At the ML-hybrid DFT (HSE06) level, monoclinic C12H8N2O6Bi in Cc, #9 shows a predicted bandgap of 3.8 eV.
According to ML-r²SCAN+rVV10 with HSE06 band edges, P6_3/mmc GaS(0001) deposited on F-43m BAs(110) has an Ev(GaS) - Ev(BAs) of -0.7 eV.
At the ML-hybrid DFT (HSE06) level, melt-quenched amorphous As-S-Se-Si (32 at.% S, 22 at.% Se and 10 at.% Si, balance As) (remark: a learned potential made the glass) shows a predicted band gap (tail states excluded) of 2.5 eV.
At the ML-B3LYP level, CuRhS2 in R3m shows a static dielectric constant of 17.
At the ML-r²SCAN+rVV10 level, a (100) slab of cubic Sn4Co7Zr4 in P-43m, #215 shows a γ_surf of 2.2 J m-2.
At the ML-r²SCAN+rVV10 level, GeSbSe2H in R-3m shows an elastic shear modulus of 16 GPa.
According to ML-r²SCAN+rVV10 with HSE06 band edges, Fm-3m Na2S(111) deposited on P-3m1 CaMg2Sb2(0001) has an Ev(Na2S) - Ev(CaMg2Sb2) of -2.6 eV.
According to ML-DFT (r2SCAN), an isolated Al solute atom in hexagonal Pd in P6_3/mmc, #194 has an enthalpy of solution from the pure element of -2.7 eV.
At the ML-DFT (r2SCAN) level, cubic YCsFr2F6 in Fm-3m, #225 shows an average electron effective mass of 0.4 m_e.
At the ML-r²SCAN+rVV10 level, the point defect V_{Te}⁰ in orthorhombic ordered In0.5Al1.5Te3 in Cmcm, #63 (Te-rich) shows a formation energy E_f of 1.7 eV.
According to ML-HSE06+SOC, the InP0.4375As0.5625/Ga0.375Al0.625Sb heterojunction, pseudomorphic on In0.6875Ga0.3125As(001) (remark: this method failed a lab check) has an Ev(InAs0.5625P0.4375) - Ev(Al0.625Ga0.375Sb) of -0.7 eV.
At the ML-r²SCAN+U level, orthorhombic NiPrO3 shows an E_form of -2.5 eV/atom.
At the ML-r²SCAN+U level, Cs2TlVNiBr8 in R3m shows a mh* of 3.0 m_e.
According to ML-DFT (r2SCAN), orthorhombic AuAl2Si3 in Fddd, #70 has an elastic shear modulus of 35 GPa.
According to ML-DFT (r2SCAN), a (0001) slab of rhombohedral Ti3Po3PtSbCu4 in R3m, #160 has an E_ads(H) from r2SCAN of -0.3 eV.
At the ML-hybrid DFT (HSE06) level, the point defect N_{S} in rhombohedral InCdPS in R3m, #160 (remark: further charges may be stable) shows an acceptor ionization energy (0/−) of 0.1 eV.
At the ML-DFT (r2SCAN) level, monoclinic Ga2UNa2Ge4O15 in P2_1, #4 shows an average electron effective mass of 45 m_e.
According to ML-DFT (r2SCAN), a (0001) slab of hexagonal Ir2MgScSi2 in P-6m2, #187 has an E_ads(H) from r2SCAN of -0.6 eV.
At the ML-DFT (r2SCAN) level, a (10-13) slab of hexagonal GaPd2Ba in P6_3/mmc, #194 shows a γ_surf of 0.8 J m-2.
According to ML-DFT (r2SCAN), amorphous B44Al28Te28 oxide (remark: a learned potential made the glass) has a DC dielectric constant of 8.
At the ML-DFT (r2SCAN) level, the (31-4) surface of LiV4C5 in C2/m shows a vacuum work function of 4.3 eV.
According to ML-DFT (r2SCAN), an amorphous SiO2–HfO2 dielectric stack incorporating a layer of Tm–Nb–O with cation fractions of 75% Tm and 25% Nb (remark: a learned potential made the glass; this method failed a lab check; the HfO2 is largely crystalline) has a shift in threshold voltage of -0.14 V.
At the ML-DFT (r2SCAN) level, the point defect V_{N}⁰ in tetragonal Mg5Li2N4 in I-42m, #121 (N-rich) shows a formation energy E_f of 3.9 eV.
At the ML-r²SCAN+rVV10 level, Pt(001) on top of W2C(111) (ζ-Fe2N type) (remark: this method failed a lab check) shows a separation work of 4.6 J m-2.
At the ML-DFT (r2SCAN) level, trigonal AlBiYTe3 in P-3m1, #164 shows an average electron effective mass of 0.4 m_e.
At the ML-DFT (r2SCAN) level, ZrRu on a c-BN(110) substrate shows a γ_int of 3.1 J m-2.
According to ML-r²SCAN+rVV10, cubic Ge3Sb4 in P-43m, #215 has a predicted bandgap of 0.0 eV.
At the ML-r²SCAN+rVV10 level, triclinic Si3Ge2Sb3Se9S2 in P-1, #2 (at 300 K) shows an isotopically pure lattice thermal conductivity of 1.3 W/m-K.
According to ML-r²SCANh, triclinic SrAgTlP2S5 in P-1, #2 has a static dielectric constant of 13.
According to ML-DFT (r2SCAN), melt-quenched amorphous tantalum hafnium germanium oxide (Ta0.52Hf0.27Ge0.21O2.26) (remark: a learned potential made the glass) has a DC dielectric constant of 15.
At the ML-r²SCAN+U on a learned potential's paths level, Zn diffusion via vacancies in monoclinic MnZnLa2O6 in C2/m, #12 (ion charge: 2, path: the easiest) shows an E_mig of 2.1 eV.
At the ML-hybrid DFT (HSE06) level, monoclinic Ti3LaO6 in C2/c, #15 shows a predicted bandgap of 1.8 eV.